At the ML-r2SCAN+rVV10 level, glassy Ge–As–Se (39 at.% Ge, 12 at.% As and 49 at.% Se) (remark: a learned potential made the glass) shows a ρ of 4.61 g/cm³.
According to an ML model of a dielectric-dependent hybrid + spin-orbit coupling, PbTiO3/SrZr0.75Sn0.25O3 on PbHfO3(001) (remark: this method failed a lab check) has a ΔE_v (PbTiO3 relative to SrZr0.75Sn0.25O3) of 1.60 eV.
According to ML-RPBE, the (011) surface of orthorhombic RuSi (space group Pnma, #62) has an energy of adsorption of COOH (GGA-RPBE) of -0.85 eV.
At the ML-r2SCAN meta-GGA level, largely disordered MgZn on top of a-HfSiO4 (remark: a learned potential made the glass) shows an unrelaxed W_ad of 1.66 J/m^2.
At the ML-r2SCAN+rVV10 level, the (120) surface of HfTiO4 (space group P2/c) shows a surface energy σ of 1.57 J/m^2.
According to ML-r2SCAN+rVV10, Re(0001) on Si3N4(0001) (β-silicon nitride structure) (remark: this method failed a lab check) has a separation work of 2.65 J/m^2.
According to ML-r2SCAN meta-GGA, ZrZn in contact with AlN(0001) has an interface energy of 1.86 J/m^2.
At the ML-r2SCAN on a learned potential's paths level, Pt_i migration in orthorhombic Sr5Pt2Ag2 (space group Cmce, #64) (path: the easiest) shows a migration energy ΔE_m of 0.71 eV.
At the ML-r2SCAN meta-GGA level, tetragonal CaReO3 (space group I4/m, #87) (at 300 K) shows an isotope-pure lattice thermal conductivity (LTC) of 4.7 W m⁻¹ K⁻¹.
According to ML-r2SCAN with HSE06 band edges, LaZn5 in contact with H-terminated diamond(001) (remark: this method failed a lab check) has an electron barrier height of 4.27 eV.
According to ML-r2SCAN meta-GGA, IrMo on top of a-ZrO2 (remark: a learned potential made the glass) has an unrelaxed W_ad of 2.97 J/m^2.
At the ML-r2SCAN+rVV10 level, triclinic C6H3KP8O9 (space group P-1, #2) shows an effective hole mass of 7.3 m0.
At the ML-HSE06 hybrid DFT level, triclinic CuAsO2 (space group P-1, #2) shows an optical dielectric constant of 4.52.
According to ML-r2SCAN+rVV10 with HSE06 band edges, cubic CaF2(110) covered by hexagonal YbSi2(10-11) (remark: this method failed a lab check) has an electron barrier height of 2.49 eV.
At the ML-r2SCAN+rVV10 level, the (201) surface of LiAl2Te3I (space group Cm) shows a surface energy σ of 0.40 J/m^2.
At the ML-HSE06 hybrid DFT level, Mg_Na in trigonal Na4Ca3Hf2Pt2I12O43 (space group P3, #143) (remark: further charges may be stable) shows a trap level E_t − E_v (0/+) of 2.39 eV.
According to ML-r2SCAN with HSE06 band edges, Mg on Sn's site in MgSn2O5 (space group Cmcm) (remark: further charges may be stable) has a trap level E_t − E_v (-/0) of 1.63 eV.
According to ML-r2SCAN meta-GGA, AgCo (space group Cmcm) has a Drude plasma energy ħΩ_p of 5.74 eV.
According to ML-DFT (PBEsol), monoclinic Sc2InN3 (space group C2/m, #12) has an estimated band gap E_g of 1.13 eV.
At the ML-r2SCAN+rVV10 level, the (10-12) surface of trigonal Sr3Ti18BiO4 (space group P-3m1, #164) shows an E_vac − E_F of 3.19 eV.
At the ML model of a dielectric-dependent hybrid + spin-orbit coupling level, the interface of KNbO3 with SrHfO3, strained to K0.5Ag0.5NbO3 (001) (remark: this method failed a lab check) shows a ΔE_v (KNbO3 relative to SrHfO3) of 0.38 eV.
According to ML-HSE06 hybrid DFT, H_i in monoclinic YW2SbO9 (space group C2/c, #15) (remark: further charges may be stable) has a trap level E_t − E_v (0/+) of 3.13 eV.
At the ML-r2SCAN+rVV10 with HSE06 band edges level, P-3m1 SnS2(0001) on P-4m2 AlInP2(112) [zincblende (110)] shows a ΔE_v (SnS2 relative to AlInP2) of -1.24 eV.
At the ML-DD-RSH-CAM level, Sb on Ge's site in Ca2GeO4 (space group Pnma) (remark: further charges may be stable) shows a trap level E_t − E_v (0/+) of 5.26 eV.